Approximate values: calculated results with some random noise added.

Evaluating the ΔE_seg (In0.5Ga0.5P bulk → interface) for In0.5Al0.5P on (001) In0.5Ga0.5P with Sb substitution for P at the interface (1.55 x 10^14 cm^-2) with approximate HSE06 gives -0.01 eV.
Our approximate HSE06 estimate of the solute segregation energy ΔE_seg referenced to a bulk-like site in Ge for the Ge/Si(001) heterostructure with an interfacial Ge or Si atom replaced by N (1.69 x 10^14 cm^-2) (remark: another sort of site lies lower) is about -0.54 eV.
For the Si-on-Si0.75Ge0.25(001) heterojunction with Sn incorporated on an interfacial Ge or Si lattice site (1.66 x 10^14 cm^-2) (remark: the alloy is an ordered stand-in), approximate r2SCAN gives the ΔE_seg (Si0.75Ge0.25 bulk → interface) as about 0.0 eV.
[approximate HSE06] The ΔE_seg (Si0.5Ge0.5 bulk → interface) for Ga in place of Ge or Si at the interface of Si0.5Ge0.5 on Si(110) (1.19×10¹⁴ per cm²) (remark: the alloy is an ordered stand-in) is 0.1 eV.
